Learned estimates of DFT results for real and hypothetical materials:

Compound	Symmetry	Theory	G [GPa]
CeFeNi<sub>2</sub>	Fm-3m, no. 225	ML-r2SCAN meta-GGA	25